| Formula | Symmetry | Functional | Remark | Result |
|---|---|---|---|---|
| amorphous Ti<sub>0.6</sub>Ca<sub>0.4</sub>O<sub>1.16</sub>N<sub>0.29</sub>/GaN interface | - | ML-r²SCAN with hybrid band edges | a learned potential made the glass; this method failed a lab check | electron barrier height 0.98 eV |
| (101)-oriented As2 Hf5 O2 surface | No. 81 | ML-RPBE | - | RPBE ΔE<sub>ads</sub>(*O) -3.08 eV |